These calculated values have been blurred a little, so none is exact.

Method: approximate PBE0; property: association energy ((V(O)-V(O))^{0} from V(O)^{0} + V(O)^{0}, positive means attraction); structure: an oxygen divacancy in monoclinic hafnia; value: about 0.03 eV.
Approximate HSE06 association energy ((S(As)-V(As))^{0} from S(As)^{+1} + V(As)^{+1} + 2 e⁻, positive means attraction) for a defect pair of S replacing As and an As vacancy in CuAu-I ordered In0.5Ga0.5As (ordered alloy): about 0.07 eV.
At the approximate HSE06 level, the association energy ((Sn(Hf)-Ta(Hf))^{-2} from Sn(Hf)^{-2} + Ta(Hf)^{0}, positive means attraction) for a defect pair of Sn replacing Hf and Ta replacing Hf in monoclinic hafnia (P2_1/c, #14) (remark: some electrons of Sn_Hf–Ta_Hf(-2) may be the host's own) is -0.2 eV.
The value we adopt for the approximate HSE06 association energy (EF = Ev + Eg/2, positive means attraction) of a defect pair of P replacing Si and Sn replacing Ge in zinc blende Si0.5Ge0.5 (ordered alloy) (remark: P_Si–Sn_Ge(+1) can rearrange into a lower defect; P_Si(+1) can rearrange into a lower defect; Sn_Ge(0) can rearrange into a lower defect) is 0.11 eV.
Next is a defect pair of Mg replacing Si and S replacing O in quartz (silica) (P3_221, #154) (remark: the host may rearrange around Mg_Si(+1); a lower state of Mg_Si(+1) may be missing), where approximate r2SCAN puts the association energy ((Mg(Si)-S(O))^{+2} from Mg(Si)^{+1} + S(O)^{+1}, positive means attraction) at about 5.9 eV.
Approximate r2SCAN puts the association energy ((Sc(Hf)-Y(Hf))^{-2} from Sc(Hf)^{-1} + Y(Hf)^{-1}, positive means attraction) for a defect pair of Sc replacing Hf and Y replacing Hf in monoclinic hafnia at 0.2 eV.
Going by approximate PBE0, the association energy ((Al(Si)-Al(Si))^{-1} from Al(Si)^{-1} + Al(Si)^{0}, positive means attraction) for Al on Si's site next to Al on Si's site in alpha-quartz SiO2 (P3221) should be 0.33 eV.
Result for a defect pair of Si replacing Sc and a Sc vacancy in cubic scandia (remark: the host may rearrange around Si_Sc–v_Sc(+2); the host may rearrange around v_Sc(+1)), approximate HSE06 level, association energy ((Si(Sc)-V(Sc))^{+2} from Si(Sc)^{+1} + V(Sc)^{+1}, positive means attraction): about 1.29 eV.
When a defect pair of N replacing O and an interstitial H atom in hafnia (HfO2) (Pca2_1, #29) (remark: the host may rearrange around N_O–H_i(+6); N_O–H_i(+6) may not be converged; the host may rearrange around N_O(+5); N_O(+5) may not be converged) is treated with approximate r2SCAN, the association energy ((N(O)-H(i))^{+6} from N(O)^{+5} + H(i)^{+1}, positive means attraction) is about -0.51 eV.
The table lists the approximate PBE0 association energy ((F(O)-La(Zr))^{+1} from F(O)^{+1} + La(Zr)^{0}, positive means attraction) for F on O's site next to La on Zr's site in ZrSiO4 (I41/amd) as -0.13 eV.
Note on Hf on In's site next to Mo on In's site in bixbyite In2O3 (Ia-3): association energy ((Hf(In)-Mo(In))^{+3} from Hf(In)^{+1} + Mo(In)^{+2}, positive means attraction) with approximate HSE06 is about -0.6 eV.
Property: association energy (n-type limit, EF = Ec, positive means attraction); system: a defect pair of Cl replacing O and Cl replacing O in β-gallium(III) oxide; approximate HSE06 value: about -0.23 eV.
Within the approximate HSE06 approximation, the association energy ((V(Sn)-V(Sn))^{-4} from V(Sn)^{-2} + V(Sn)^{-2}, positive means attraction) for a tin divacancy in tetragonal tin monoxide (remark: v_Sn–v_Sn(-4) may not be converged) takes the value -0.54 eV.
Q: What is the approximate HSE06 association energy ((In(Zn)-Mg(Zn))^{+1} from In(Zn)^{+1} + Mg(Zn)^{0}, positive means attraction) for a defect pair of In replacing Zn and Mg replacing Zn in B4 zinc oxide? A: -0.10 eV.
Evaluating the association energy ((N(O)-N(O))^{-2} from N(O)^{-1} + N(O)^{-1}, positive means attraction) for a defect pair of N replacing O and N replacing O in ordered Hf0.5Zr0.5O2 (Pc, #7, ordered alloy) with approximate PBE0 gives 0.11 eV.
